Predictions of a model fitted to DFT (not simulated directly)

formula, space group, case, functional, remark, result
"amorphous Ge–Si–Te–S (36 at.% Ge, 27 at.% Si, 13 at.% Te and 24 at.% S)", -, -, ML-DFT-HSE06, a learned potential made the glass, estimated bandgap without tail states 1.70 eV
CaPd2Ga2, I4/mmm, "neutral Ga vacancy, Ga-rich", ML-DFT-r2SCAN, -, formation enthalpy 1.59 eV
Na(110)–TiC(110) (rock salt type) interface, -, -, ML-r2SCAN+rVV10, this method failed a lab check, work of separation (WoS) 1.58 J/m2
ZnTe(001) covered by VPd3, -, -, ML-r2SCAN with HSE06 band edges, this method failed a lab check, n-type barrier height 1.37 eV
amorphous hafnium silicon oxynitride (Hf0.86Si0.14O1.263N0.491), -, -, ML-r2SCAN with HSE06's shift, a learned potential made the glass; this method failed a lab check, estimated Eg (Tauc) 3.87 eV
Ca2SSe, No. 122, K_Ca, ML-DFT-HSE06, further charges may be stable, (0/+) CTL above the VBM 0.49 eV
Sc3SiB4(110) surface, No. 65, -, ML-r2SCAN+rVV10, -, specific surface energy 2.43 J/m2
ZnS(110) covered by Ni2Si, -, -, ML-DFT-r2SCAN, -, interface energy E_int 1.66 J/m2
"Zn0.1875Cd0.8125Se–Hg0.4375Cd0.5Mg0.0625Se heterointerface, strained to InP (001)", -, -, ML-HSE06 + spin-orbit coupling, this method failed a lab check, conduction band discontinuity ΔEc (positive if higher in Hg0.4375Cd0.5Mg0.0625Se) -0.58 eV
"LaAl0.25Y0.75O3–KTaO3 heterointerface, strained to PrScO3 (001)", -, -, an ML model of a dielectric-dependent hybrid + spin-orbit coupling, this method failed a lab check, conduction band discontinuity ΔEc (positive if higher in KTaO3) -3.01 eV
Ca3SnO(110) with an Ag(111) overlayer, -, -, ML-r2SCAN+rVV10 with HSE06 band edges, this method failed a lab check, n-type barrier height 0.67 eV
amorphous As94Ti6 oxynitride with 11% N, -, -, ML-DFT-r2SCAN, a learned potential made the glass, E_form -1.70 eV atom⁻¹
HfTa3O6, R-3, "(0001) surface, from the bulk band edges", ML-DFT-HSE06, -, valence band maximum below the vacuum level 4.20 eV
LaLuS3, No. 63, "V_S^0, S-rich", ML-DFT-r2SCAN, -, formation enthalpy 3.68 eV
YCaO3, No. 185, -, ML-r2SCAN+U and HSE06, -, static dielectric constant κ 11.0
Y2Cu2O5, No. 59, -, ML-r2SCAN+U, -, estimated band-gap energy 1.67 eV
Mn5Nb3Fe6CuPd, No. 123, -, ML-DFT-r2SCAN, -, shear modulus of elasticity 64 GPa
"Ta–Nb–Si glass (66 at.% Ta, 27 at.% Nb and 7 at.% Si)", -, -, ML-DFT-r2SCAN, a learned potential made the glass, mass density (ρ) 13.48 g/cc
bilayer CoPtTe4, -, -, ML-r2SCAN+rVV10, this method failed a lab check, interlayer separation energy 0.720 J/m2
LaScO3, No. 194, -, ML-DFT-r2SCAN, -, bulk modulus 152 GPa
Sc8NbSn2, Immm, -, ML-DFT-r2SCAN, -, ωp 1.78 eV
Sr5MgCo3F21, No. 29, -, ML-r2SCAN+U+rVV10, -, shear modulus of elasticity 29.9 GPa
Sc2Pt9Bi, No. 123, -, ML-DFT-r2SCAN, -, intrinsic resistivity at 300 K 34.3 uOhm cm
CaMgSc12Si4S28, No. 143, -, ML-DFT-r2SCAN, -, static dielectric constant κ 17.4
HfAg3Mn12, No. 194, -, ML-DFT-r2SCAN, -, ωp 1.92 eV
La4Hf6Sc6Bi4O35, No. 1, -, ML-r2SCAN+rVV10, -, shear modulus of elasticity 77 GPa
Al2HfO4F2, No. 62, V_F, ML-r2SCAN with HSE06 band edges, further charges may be stable, (0/+) CTL above the VBM 5.61 eV
ZnMn4Se5, No. 87, -, "ML-r2SCAN, quasi-harmonic to first order", -, αV/3 at 300 K (r2SCAN) 17.6 ppm/K
YScSb3Os3S5, C2/c, -, ML-r2SCAN+rVV10, -, estimated band-gap energy 0.35 eV
amorphous As29Se71, -, -, ML-DFT-HSE06, a learned potential made the glass, estimated bandgap without tail states 2.16 eV
NaCdCrF6, P21/c, -, ML-r2SCAN+U and HSE06, -, static dielectric constant κ 6.7
Na4RaSb2, No. 166, -, ML-DFT-r2SCAN, -, estimated band-gap energy 1.15 eV